Estimated by a model fitted to DFT

| formula | symmetry | case | functional | binding energy of the pair in charge state +4 [eV] |
|---|---|---|---|---|
| o-HfO2 | Pca21 | Mg substituting for Hf next to a Se atom occupying an O site | surrogate HSE06 | 3.85 |